Formula, Functional, Unrelaxed work of adhesion [J/m2]
monolayer MoSSe (S side down) on ZrSiS, ML-r²SCAN+rVV10, 0.3
Td-MoTe2/Sb2Te3 monolayer contact, ML-r²SCAN+rVV10, 0.3
Cu(110)/SnS2 monolayer contact, ML-r²SCAN+rVV10, 4.4
Tl(10-10)/arsenene monolayer contact, ML-r²SCAN+rVV10, 0.4
NiSi2(111)/SnO monolayer contact, ML-r²SCAN+rVV10, 0.9
monolayer MoSSe (S side down) on Ti(0001), ML-r²SCAN+rVV10, 3.1
W(110)/arsenene monolayer contact, ML-r²SCAN+rVV10, 2.2
Sn(100)/α-In2Se3 monolayer (octahedral In down) contact, ML-r²SCAN+rVV10, 0.5
monolayer MoSSe (S side down) on IrTe2, ML-r²SCAN+rVV10, 0.3
monolayer BiOI on Zr(0001), ML-r²SCAN+rVV10, 1.2
Ti(10-11)/MoSSe monolayer (S side down) contact, ML-r²SCAN+rVV10, 4.2
graphite/PdSe2 monolayer contact, ML-r²SCAN+rVV10, 0.3
IrO2(110)/WSe2 monolayer contact, ML-r²SCAN+rVV10, 0.5
AuAl2(111)/SnSe2 monolayer contact, ML-r²SCAN+rVV10, 2.4
NbSe2/WSe2 monolayer contact, ML-r²SCAN+rVV10, 0.3
Td-WTe2/MoS2 monolayer contact, ML-r²SCAN+rVV10, 0.3
monolayer HfSe2 on Sn(101), ML-r²SCAN+rVV10, 0.4
Pd(110)/α-In2Se3 monolayer (octahedral In down) contact, ML-r²SCAN+rVV10, 1.8
Mo(111)/arsenene monolayer contact, ML-r²SCAN+rVV10, 4.4
ZrSiSe/Sb2Te3 monolayer contact, ML-r²SCAN+rVV10, 0.3
Os(0001)/PdS2 monolayer contact, ML-r²SCAN+rVV10, 2.8
ZrSiTe/WSSe monolayer (S side down) contact, ML-r²SCAN+rVV10, 0.3
Ag(100)/Bi2Te3 monolayer contact, ML-r²SCAN+rVV10, 0.8
monolayer MoSi2N4 on NbC(100), ML-r²SCAN+rVV10, 0.5
Ag(100)/Sb2Te3 monolayer contact, ML-r²SCAN+rVV10, 0.9
Hf(0001)/MoSSe monolayer (Se side down) contact, ML-r²SCAN+rVV10, 2.1
TaN(110)/MoS2 monolayer contact, ML-r²SCAN+rVV10, 1.7
monolayer arsenene on Ag(111), ML-r²SCAN+rVV10, 0.8
Zr(0001)/HfS2 monolayer contact, ML-r²SCAN+rVV10, 2.9
monolayer WSSe (S side down) on Ti2CCl2, ML-r²SCAN+rVV10, 0.3
Rh(100)/ZrNCl monolayer contact, ML-r²SCAN+rVV10, 0.5
Ru(0001)/PtS2 monolayer contact, ML-r²SCAN+rVV10, 2.0